Machine-learning estimates (not simulated directly)

Calculations on Sr4SiP4 [P4_2/nmc, no. 137] with ML-DFT (r2SCAN) yield an electron m* (∥ c) of 1.00 m_e.
With ML-DFT (r2SCAN), we obtain for OsCuTa4Sc2Zr3 [Cmmm, no. 65] a reflectance (λ = 650 nm) of 60.3 %.